Estimates from a network trained on simulations for possibly hypothetical materials (not calculations)

We ran ML-r²SCAN on Mn2Hg3Te6 (space group #217) and found that its min(E_non-FM) − EFM is 21 meV per magnetic atom.
When Li5V4Ga5CrTe15 (space group #8) is calculated with ML-r²SCAN, the min(E_non-FM) − EFM is -2 meV per magnetic atom.